These calculated values have been blurred a little, so none is exact

| compound | symmetry | system | method | remark | result |
|---|---|---|---|---|---|
| β-Ga2O3 | - | Ca_Ga-Mg_Ga pair | approximate HSE06 | - | transition level for 0/-1 relative to the VBM 0.57 eV |
| diamond cubic Si | Fd-3m | S_Si-S_Si pair | approximate HSE06 | - | transition level above valence band (+2/+1) 0.82 eV |
| HfSiO4 | I41/amd | nearest-neighbour pair of a vacancy left by a missing O atom and Al at a site normally held by Si | approximate HSE06 | - | -2/-3 thermodynamic level (from VBM) 7.15 eV |
| alpha-Al2O3 | R-3c | nearest-neighbour pair of a single Zr atom replacing Al and Cl at a site normally held by O | approximate HSE06 | - | transition level above valence band (+1/0) 6.62 eV |
| wurtzite AlN | - | Be on Al's site next to Si on Al's site | approximate HSE06 | at or just beyond a band edge in HSE06 | 0/-2 ionization level above the VBM 5.88 eV |
| zinc-blende InP | - | O atom occupying a P site | approximate HSE06 | - | transition level above valence band (+1/0) 0.82 eV |
| α-quartz SiO2 | - | N on O's site next to interstitial F | approximate HSE06 | N_O–F_i can rearrange into a lower defect | transition level for 0/-1 relative to the VBM 4.38 eV |
| Hf0.5Zr0.5O2 in hafnia's polar orthorhombic form, with Hf and Zr in alternate (001) planes | - | complex of a Sc_Hf substitution and Ta in place of one Hf atom | approximate HSE06 | - | position of the 0/-1 level above the VBM 5.13 eV |
| rhombohedral LaAlO3 | R-3c | Hf on Al's site next to Mg on Al's site | approximate HSE06 | - | transition level above valence band (+1/0) 0.24 eV |
| hexagonal GaN | - | Li substituting for Ga | approximate HSE06 | - | 0/-1 level, VBM-referenced 0.44 eV |
| zinc-blende GaAs | F-43m | N at an As site beside substitutional N on the As sublattice | approximate HSE06 | at or just beyond a band edge in HSE06 | location of ε(0/-2) above the valence band edge 1.42 eV |
| m-ZrO2 | - | N substituting for O directly beside Ge on the Zr sublattice | approximate HSE06 | - | location of ε(+1/-1) above the valence band edge 2.09 eV |
| InGaZnO4 | P2/m | single N atom replacing O with the V_Ga defect as its nearest neighbour, an ordered alloy | approximate HSE06 | the host may rearrange around N_O–v_Ga(+2); the host may rearrange around N_O–v_Ga(+1) | location of ε(+2/+1) above the valence band edge 1.77 eV |
| rutile SnO2 | P42/mnm | Al_Sn-V_O complex | approximate HSE06 | at or just beyond a band edge in HSE06 | ε(+1/0) referenced to the valence band edge 2.9 eV |
| monoclinic HfO2 | - | nearest-neighbour configuration of Ca occupying one Hf site and Nb on the Hf sublattice | approximate HSE06 | the host may rearrange around Ca_Hf–Nb_Hf(+1) | thermodynamic +1/-1 level above the valence band 0.67 eV |
| 4H-SiC | - | Ti on Si's site next to interstitial N | approximate HSE06 | Ti_Si–N_i can rearrange into a lower defect | 0/-1 charge-state transition energy above the VBM 1.58 eV |